Estimates for ideal, clean interfaces

Formula & Method & Work of separation (WoS) [J/m^2] \\
\hline
Ti₃O (0001) with a Ta₃AlC₂ (0001) overlayer & estimated r²SCAN+rVV10 & 5.6 \\